Machine-learning estimates, not calculations

- β-Si3N4, Br on N's site next to a vacancy of N: estimated HSE06 binding energy (positive if they attract) (between neutral defects) 2.55 eV
- zinc-blende ZnSe (space group F-43m), F replacing a Se atom paired with Si in place of one Zn atom: estimated HSE06 binding energy (positive if they attract) (Fermi level at the conduction band's bottom) 1.32 eV
- MgO (space group Fm-3m), Ga_Mg substitutional defect with a single Cr interstitial as its nearest neighbour: ML-predicted HSE06 binding energy of the +4 complex -1.14 eV
- alpha-quartz SiO2 (space group P3221), silicon vacancy next to interstitial potassium: ML-HSE06 energy lowering upon pairing, v_Si(-1) + K_i(+1) → v_Si–K_i(0) 3.41 eV
- β-Ga2O3, C_Ga substitutional defect directly beside Se on the O sublattice: ML-estimated HSE06 binding energy with pair and constituents neutral 1.14 eV
- In0.5Ga0.5As, with In and Ga in alternate (001) planes (the real alloy is mostly random), As_Ga-Sn_In complex: ML-predicted HSE06 binding energy evaluated at mid-gap -0.24 eV
- HfSiO4 (space group I41/amd), Mo on Hf's site next to S on O's site: surrogate HSE06 binding energy (positive if they attract) (Mo_Hf(-3) + S_O(0) → Mo_Hf–S_O(-3)) 1.23 eV
- rhombohedral LaAlO3, nearest-neighbor pair of interstitial K and N replacing an O atom: surrogate HSE06 energy lowering upon pairing, N_O(+4) + K_i(+1) → N_O–K_i(+5) -0.31 eV